Estimates, from a fitted model

For each compound: ML-estimated Debye temperature [K]; ML-estimated heat of formation [eV/atom]; ML-estimated bulk modulus [GPa]; ML-estimated thermal conductivity [W/(m K)]
YGa2Sr2C | 300 -0.48 58 2.4
Al1.01Co0.396V0.099Ni0.495 | 540 -0.56 163 30
K0.4925Tl0.4925Ba0.007VO2.91 | 260 -2.20 32.3 1.3
Al4NiBi2 | 250 -0.20 66 13
InAsSe3 | 180 -0.36 32.5 0.9
Sn4Ni | 230 -0.16 73 30
Cu(GaS2)2 | 310 -0.78 60 3.1
Si0.94Ge0.06O2 | 570 -3.07 44.0 4.6
Sb6As4Ru7 | 340 -0.30 141 5.0
TaPdSi (No. 62) | 350 -0.64 211 10
FeSiPt | 300 -0.49 193 4.3
Y8Ge11 | 340 -0.83 82 9
DyFeAs | 300 -0.91 103 2.9
SrNaGaS3 | 280 -1.59 38.3 1.6
LaIrPO | 290 -2.15 125 5.8
BaLi8O5 | 610 -2.16 73 3.3
TbPbCu2 | 230 -0.38 84 26
Ti2Ru | 420 -0.50 178 30
Rh0.9Ru0.1 | 460 0.00 263 90
PdNi3C | 340 -0.02 206 21
LaOs4Mg12 | 300 -0.07 75 9
SrAs6 | 220 -0.34 31.7 1.5
LiGa2Co | 380 -0.36 107 40
BiPPd | 220 -0.32 89 12
Lu3TaO7 | 410 -3.67 155 1.4
BeP | 730 -0.44 99 17
Ta0.989Nb0.01W0.001C0.932 | 590 -0.74 347 54
ZrInCo | 330 -0.40 126 5.8
Ta7Fe | 280 -0.03 213 18
La2AgSbO6 | 340 -2.58 129 1.5
Mg2.85Bi2Zn0.15 | 170 -0.32 39.9 1.2
K2Mn3As3 | 240 -0.52 35.4 4.7